ML estimates (not first-principles results)

Compound  Symmetry  Case  Functional  Remark  Result
OsSc₂Si (110) surface  Fm3̄m, #225  -  ML-r2SCAN+rVV10  -  surface formation energy 1.5 J m⁻²
amorphous Y12S67Se21  -  -  ML-r2SCAN with HSE06's shift  a learned potential made the glass; this method failed a lab check  estimated Tauc gap 2.0 eV
Al₂MgSbAsSe₄  R3m, #160  -  ML-r2SCAN  without LO-TO splitting  top zone-centre optical mode 417 cm^-1
YCaSe  P4/nmm  neutral Se vacancy, Se-rich  ML-r2SCAN  -  defect formation energy 4.9 eV
Ga₀.₀₉Ge₀.₀₆Te₀.₁₄S₀.₇₁ glass  -  -  an ML model of a learned potential  -  dens. 3.0 g/cc
Sn₀.₃₄Ga₀.₀₉Te₀.₅₇ glass  -  -  an ML model of a learned potential  -  dens. 5.7 g/cc
Hf3Co2Ir  P4/mmm  -  ML-r2SCAN  -  ΔEf -0.6 eV per atom
film of AgZn on AlSb(110)  -  -  ML-r2SCAN  -  interface energy per unit area 0.7 J m⁻²
Ti2Cu3 on BeTe(001)  -  -  ML-r2SCAN with HSE06 band edges  this method failed a lab check  Ec − EF at the interface 1.6 eV
Au₆Sn₃FeZn₃S₁₃ (010) surface  Cmc2₁, #36  from the bulk band edges  ML-r2SCAN+rVV10  -  valence band maximum below the vacuum level 5.6 eV
MnAg₂Ca (100) surface  Pnma, #62  -  ML-r2SCAN  -  surface formation energy 0.9 J m⁻²
Ge₀.₀₇Te₀.₈₃Se₀.₁ glass  -  -  ML-r2SCAN with HSE06's shift  a learned potential made the glass; this method failed a lab check  estimated Tauc gap 0.6 eV
Ru₅Si₃(010) (Pbam)/VS₄(111̄) (C2/c) interface  -  -  ML-r2SCAN+rVV10  this method failed a lab check  work of separation W_sep 2.0 J m⁻²
GeAlOxNy glass (Ge:Al = 79:21, O:N = 60:40)  -  -  ML-r2SCAN  a learned potential made the glass  energy of formation (E_form) -1.6 eV per atom
BaInHfPrSe6  Pc  -  ML-HSEsol  without LO-TO splitting  top zone-centre optical mode 240 cm^-1
GeO₄S (001) surface  Pnma, #62  -  ML-r2SCAN+rVV10  -  valence band maximum below the vacuum level 7.5 eV
CoLi₅H₈  Cmmm, #65  -  ML-r2SCAN+U  -  valence-band hole effective mass 6 m_e
RuEuLaH₆  Pmc2₁, #26  -  ML-HSE06, on the structure from r2SCAN  -  electronic contribution to the relative permittivity at the HSE06 level 7.0
In0.1875Ga0.8125Sb/In0.5Al0.5As0.4375Sb0.5625 on InAs(001)  -  -  ML-HSE06 + SOC  this method failed a lab check  conduction-band offset (In₀.₅Al₀.₅As₀.₄₃₇₅Sb₀.₅₆₂₅ minus In₀.₁₈₇₅Ga₀.₈₁₂₅Sb) 0.1 eV
monolayer Bi2Te3 on ZrC(100)  -  -  ML-r2SCAN+rVV10 with HSE06 band edges  this method failed a lab check  Ec − EF at the interface -0.8 eV
anti-bixbyite Mg₃N₂  -  Pm atom occupying a Mg lattice site (Pm_Mg)  ML-r2SCAN with HSE06 band edges  further charges may be stable; 4f levels left out  transition level ε(+1/0) measured from the VBM 2.7 eV
AgLaBaTeS₂  Cmcm, #63  Te-on-S antisite defect (Te_S)  ML-HSE06  further charges may be stable  transition level ε(0/-1) measured from the VBM 2.2 eV
SiLaOxNy glass (Si:La = 86:14, O:N = 17:83)  -  -  ML-r2SCAN  a learned potential made the glass  static relative permittivity 11
GaIn₂Ag₂  C2/m, #12  -  ML-r2SCAN  -  bulk elastic modulus 64 GPa
Ca  Im3̄m, #229  dilute Sb impurity  ML-r2SCAN  -  solution energy referenced to the solute's elemental chemical potential -2.2 eV
K2SiF6  Fm-3m  -  ML-r2SCAN  -  valence-band hole effective mass 13 m_e
Cd₃BeLu₂SrS₈  Pm, #6  -  ML-HSE06  -  high-frequency dielectric constant 5.2
SiAlScOxNy glass (Si:Al:Sc = 48:39:13, O:N = 80:20)  -  -  an ML model of a learned potential  -  dens. 2.8 g/cc
GaB₃N₄  Cm, #8  N-on-B antisite defect (N_B)  ML-HSE06  further charges may be stable  transition level ε(0/-1) measured from the VBM 3.1 eV
Ta5Mo5C4N6  P3m1  -  ML-r2SCAN  -  ΔEf -0.8 eV per atom
Rb₂Se  Pnma, #62  -  ML-r2SCAN+rVV10  without LO-TO splitting  top zone-centre optical mode 129 cm^-1
Sr₇Ni₄P₂Pt₆W  P4/mmm, #123  -  ML-r2SCAN  -  modulus of elasticity in shear 36 GPa